compound	space group	theory	predicted energy gap [eV]
Ca3AlSb3	Pnma	ML-GW (G₀W₀@HSE06)	1.03